Surrogate-model predictions (not first-principles results):

When ZrHf₂ [Cmcm] is calculated with ML-r2SCAN, the lowest plasmon energy is 10.9 eV.
We ran ML-r2SCAN on PdNiGe [P6₃/mmc] and found that its interband part of Im ε(ω) at a photon energy of 1 eV is 21.0.
We ran ML-r2SCAN on Ga₂Hf₃IrY₃ [P6̄2m] and found that its mean atomic volume is 22.8 Å3/atom.
When ordered Ba₀.₅Sr₀.₅Zn₅ [Pmmm] is calculated with ML-r2SCAN, the elastic stiffness C44 is 33.5 GPa.